Estimates, from a fitted model

Columns: ML-estimated Debye temperature [K]; ML-estimated room-temperature thermal conductivity [W/(m K)]; ML-estimated shear modulus [GPa]
Mn3Sn2Te6 = 150 1.2 15.5
Al2.49Ga0.15GeTe2 = 230 2.8 20.6
cubic YbCoCu (#227) = 220 18 31.9
F-43m Sn4Pd17 = 250 40 47.0
ZrPt6Cl = 230 15 65
Sr2Zn2CuP2O2 = 320 2.5 48.7
RbScGeSe4 = 180 1.0 12.2
Al4Sn2GeC3 = 410 14 61
Zn9Ge3As10 = 300 2.8 38.2
ClAs2 = 170 2.0 9.2
CeMn4P12 = 650 11 107
GeB2W5 = 400 20 153
Li2Pd3Si = 270 36 35.9
FePd2S2 = 270 2.2 39.0
Ir0.08Pt0.92 = 230 44 68
CuPd2Se2 = 220 4.4 26.0
Au0.77Pd0.23 = 190 190 34.3
MgPt5Si = 280 29 83
BaCa2As2 = 250 3.0 22.8
Ba0.92Ni4Sb3.3Sn8.7 = 260 19 40.0
Mo0.35Au0.65 = 260 38 68
ZrTaNb = 190 17 32.0
CdO0.95F0.05 = 330 5.7 44.8
Se3Ir = 280 4.7 60